# Predictions of a model fitted to DFT for materials that may not exist (not first-principles results)

## Imma MgB7 (010)/Fm-3m LuS (100)
ML-r2SCAN+rVV10 results
remark: this method failed a lab check
interfacial work of separation: 1.82 J/m^2

## RhSb2 (P21/c), Zn on Sb's site
ML-r2SCAN with HSE06 band edges results
remark: further charges may be stable
ε(+/0) − E_v: 0.02 eV

## Pbcn CaNb2O6(100) on R3m MoS2(0001)
ML-r2SCAN+rVV10 with HSE06 band edges results
hole barrier from CaNb2O6 into MoS2: 0.04 eV

## FeMo5Al4 (P4/mmm)
ML-r²SCAN results
plasma frequency ω_p: 4.06 eV